Values estimated by a neural network for known or invented materials (not first-principles results).

Task: estimate the ML-r2SCAN+U and HSE06 result for monoclinic MnTiF5 [C2/c].
Answer: ionic dielectric constant 6.4